According to ML-r2SCAN, amorphous In56Al34Fe10 oxide (remark: a learned potential made the glass) has a static dielectric constant of 13.5.
According to ML-r2SCAN, amorphous 71SrO–19.4Al2O3–9.7La2O3 (mol%) (remark: a learned potential made the glass) has a static dielectric constant of 13.9.
At the ML-r2SCAN level, amorphous 79.5SiO2–20.5K2O (mol%) (remark: a learned potential made the glass) shows a static dielectric constant of 5.65.
According to ML-r2SCAN, amorphous Si66B34 oxynitride with 20% N (remark: a learned potential made the glass) has a static dielectric constant of 4.24.
At the ML-r2SCAN level, amorphous 64La2O3–36Y2O3 (mol%) (remark: a learned potential made the glass) shows a static dielectric constant of 23.4.
At the ML-r2SCAN level, amorphous 54Al2O3–38.7TiO2–7.3Ta2O5 (mol%) (remark: a learned potential made the glass) shows a static dielectric constant of 13.3.
According to ML-r2SCAN, amorphous 70.3SnO2–9.9In2O3–19.8ZnO (mol%) (remark: a learned potential made the glass) has a static dielectric constant of 15.0.
At the ML-r2SCAN level, amorphous Nb43P21Sb13Se23 (remark: a learned potential made the glass) shows a static dielectric constant of 20.5.
At the ML-r2SCAN level, a-Zr23Sb6S41Te30 (remark: a learned potential made the glass) shows a static dielectric constant of 23.6.
According to ML-r2SCAN, a-Hf0.9Zn0.1O0.93N0.646 (remark: a learned potential made the glass) has a static dielectric constant of 23.7.
According to ML-r2SCAN, a-Si40N39H21 (2.321 g/cm3) (remark: a learned potential made the glass) has a static dielectric constant of 7.08.
According to ML-r2SCAN, amorphous 36.1La2O3–36.1ZrO2–18Ta2O5–9.8Sc2O3 (mol%) (remark: a learned potential made the glass) has a static dielectric constant of 23.1.